Approximate values from a learned model for known or invented materials (not simulated directly):

| Formula | Space group | System | Theory | Remark | Result |
|---|---|---|---|---|---|
| cubic Al2NiFe5 | Pn-3m, #224 | - | ML-DFT-r2SCAN | - | largest atomic moment 2.78 μB |
| orthorhombic CoYSr2Sb3 | Cmcm, #63 | - | ML-DFT-r2SCAN | - | density 5.44 g/cm³ |
| hexagonal Nb3Ir2 | P63/mmc, #194 | - | ML-DFT-r2SCAN | - | reflectance (650 nm) 59.6 % |
| triclinic C22H28Cl4N4O2PtTe2 | P-1, #2 | - | ML-r2SCAN+rVV10 | - | electron density of states mass 6.4 m_e |
| tetragonal Ga2Sr3O6 | I4/mmm, #139 | Br-for-O substitution | ML-r2SCAN with HSE06 band edges | further charges may be stable | transition level below conduction band (+1/0) 0.03 eV |
| rhombohedral ThSi7Tc3Ni3Au | R-3, #148 | - | ML-DFT-r2SCAN | - | universal anisotropy index 0.129 |
| monoclinic V4HfMg12O18 | P2/m, #10 | - | ML-r2SCAN+U | - | Young's modulus 286 GPa |
| tetragonal Sc3In8CoP2Au | P4/nmm, #129 | - | ML-DFT-r2SCAN | - | Poisson ratio 0.305 |